These calculated values have been blurred a little, so none is exact.

With the approximate DFT-HSE06 functional, the change in the band discontinuities ΔEv and ΔEc (In0.5Al0.5As minus In0.5Ga0.5As) for Fe in place of Al, Ga or In at the interface of In0.5Al0.5As on In0.5Ga0.5As(001) (1.44×10¹⁴ per cm²) works out to 0.0 eV.
The value we adopt for the approximate DFT-HSE06 change in the band discontinuities ΔEv and ΔEc (In0.5Ga0.5P minus GaAs) of Sc in place of Ga or In at the interface of In0.5Ga0.5P on GaAs(001) (1.56×10¹⁴ per cm²) is 0.00 eV.
The approximate DFT-r2SCAN functional places the change in the band discontinuities ΔEv and ΔEc (In0.25Ga0.75As minus GaAs) for Bi in place of As at the interface of In0.25Ga0.75As on GaAs(001) (0.78×10¹⁴ per cm²) at 0.0 eV.
For phosphorus occupying the nitrogen site at the boundary between the AlN layer and the underlying GaN(0001) (0.71×10¹⁴ per cm²), the approximate DFT-r2SCAN change in the band discontinuities ΔEv and ΔEc (AlN minus GaN) is about 0.0 eV.
With approximate DFT-r2SCAN, the band offset shift (GaAs − Ge) for O as an interstitial at the interface of GaAs on Ge(001) (1.55×10¹⁴ per cm²) (remark: a nearly equal site gives another shift) is about 0.07 eV.
This section concerns Sc replacing Al, Ga or In at the interface of In0.5Al0.5P grown on (001) In0.5Ga0.5P (0.78×10¹⁴ per cm²), whose change in the band discontinuities ΔEv and ΔEc (In0.5Al0.5P minus In0.5Ga0.5P) in approximate DFT-r2SCAN is 0.0 eV.
Modelling Sn substituting for Ge at the interface between GaAs and the Ge(110) substrate (1.46×10¹⁴ per cm²) with approximate DFT-HSE06, one finds that the band offset shift (GaAs − Ge) is about 0.0 eV.
